Machine-learning estimates, not calculations

Calculations on P6/mmm NbB2(10-11) on Pm-3m PaIr3(100) with ML-r²SCAN+rVV10 yield a work of separation of 4.42 J m⁻². Calculations on F-43m BAs(111)A/Fm-3m CaF2(111) with ML-r²SCAN+rVV10 yield a work of separation of 0.36 J m⁻². With ML-r²SCAN+rVV10, we obtain for Pm-3m Ti3InN(100)/P-3m1 Ti2O(0001) a work of separation of 4.15 J m⁻². Calculations on P4_2/mmc PtS(110)/Fddd RuAl2(111) with ML-r²SCAN+rVV10 yield a work of separation of 2.61 J m⁻². With ML-r²SCAN+rVV10, we obtain for Pmmn Cu3Al(100)/R-3 ZnTiO3(0001) (remark: this method failed a lab check: work of separation) a work of separation of 1.26 J m⁻². With ML-r²SCAN+rVV10, we obtain for the Mg(0001)–RuO2(101) interface (remark: this method has passed no lab check, and failed one on pairs that react) a work of separation of 3.17 J m⁻². With ML-r²SCAN+rVV10, we obtain for P-62m Pd2Si(10-10) on R-3m SrSn2As2(0001) a work of separation of 1.23 J m⁻². Calculations on P4_32_12 ZnP2(001)/Cmc2_1 Y3GaO6(110) with ML-r²SCAN+rVV10 yield a work of separation of 0.75 J m⁻². With ML-r²SCAN+rVV10, we obtain for P-62m TaN(10-10)/P6_3/mmc NiSb(10-10) a work of separation of 2.46 J m⁻². With ML-r²SCAN+rVV10, we obtain for P6_3/mcm Hf5Al3N(10-10)/Pm-3m TaIr3(100) a work of separation of 5.81 J m⁻². With ML-r²SCAN+rVV10, we obtain for P2_1/c Ca3WO6(010)/Pnma LaCrO3(100) a work of separation of 2.98 J m⁻². With ML-r²SCAN+rVV10, we obtain for Fm-3m ScB12(111)/F-43m CdTe(111)B (remark: this method failed a lab check: work of separation) a work of separation of 1.23 J m⁻².